Machine-learning estimates, not calculations

* t-ZrO₂(001) on GeS(100): ML-estimated r2SCAN+rVV10 W_sep 0.34 J m-2
* tetragonal MoO₂(001) on Ba₂ZrS₄(001): ML-estimated r2SCAN+rVV10 (remark: this method failed a lab check: work of separation) W_sep 1.4 J m-2
* A15 W(110) on YAlO₃(100): ML-estimated r2SCAN+rVV10 (remark: this method failed a lab check: work of separation) W_sep 2.58 J m-2
* PtSe₂(0001) on RbSmS₂(10-11): ML-estimated r2SCAN+rVV10 (remark: this method failed a lab check: work of separation) W_sep 0.24 J m-2
* Li(100) on SrS(100): ML-estimated r2SCAN+rVV10 (remark: this method failed a lab check: work of separation) W_sep 0.54 J m-2
* Mg(0001) on NbB(010): ML-estimated r2SCAN+rVV10 W_sep 2.75 J m-2
* LuIr₂(111) on Co₂MnAl(111): ML-estimated r2SCAN+rVV10 W_sep 4.78 J m-2
* Nb₆C₅(021) on Cu₂GeTe₃(121): ML-estimated r2SCAN+rVV10 W_sep 1.92 J m-2
* I4/mmm ZrH2(112) on F-43m GaAs(110): ML-estimated r2SCAN+rVV10 (remark: this method failed a lab check: work of separation) W_sep 1.48 J m-2
* Co₂AlSi₂(0001) on CaWO₄(112): ML-estimated r2SCAN+rVV10 (remark: this method failed a lab check: work of separation) W_sep 1.02 J m-2
* R-3m MgCN2(01-12) on F-43m BAs(100): ML-estimated r2SCAN+rVV10 W_sep 0.26 J m-2
* Pnnm Pd2B(110) on Pm-3m BaMoO3(100): ML-estimated r2SCAN+rVV10 W_sep 1.59 J m-2
* LaCd(100) on Cr₅B₃(101): ML-estimated r2SCAN+rVV10 W_sep 3.42 J m-2
* AlN(10-10) on ZnO₂H₂(001): ML-estimated r2SCAN+rVV10 W_sep 2.19 J m-2
* Rb₂Se(110) on Sr₂Ta₂O₇(010): ML-estimated r2SCAN+rVV10 W_sep 0.75 J m-2
* MgCu₂(111) on Ni(100): ML-estimated r2SCAN+rVV10 W_sep 3.68 J m-2